Values estimated by a neural network (not calculations).

ML-r2SCAN+rVV10 with HSE06 band edges run on P-3m1 CaMg2N2 (0001)/P6_3/mmc WSe2 (0001) finished: valence band offset of CaMg2N2 with respect to WSe2 = 0.73 eV